Q: What does an ML model of a dielectric-dependent hybrid with spin–orbit coupling give for a La$_{0.5}$Y$_{0.5}$ScO$_{3}$/SrTiO$_{3}$ heterostructure, pseudomorphic on SrTiO$_{3}$(001) (remark: this method failed a lab check)?
A: The ΔE$_{v}$ (first layer relative to the second layer) is -0.24 eV.